Neural-network predictions for materials that may not exist.

We ran ML-r2SCAN+U on a neutral Ir vacancy in InIrO3 (space group Pnma) (Ir-rich) and found that its formation energy is 0.58 eV.

We ran ML-r2SCAN on v_Sb (q = 0) in CSb2Sc6 (space group Fm-3m) (antimony chemical potential at its upper limit) and found that its formation energy is 4.20 eV.

When v_Te (q = 0) in Bi2ScTe (space group R-3m) (tellurium chemical potential at its upper limit) is calculated with ML-r2SCAN+rVV10, the formation energy is 2.28 eV.

We ran ML-r2SCAN on v_Bi (q = 0) in BiCa3P (space group P4) (bismuth chemical potential at its upper limit) and found that its formation energy is 3.39 eV.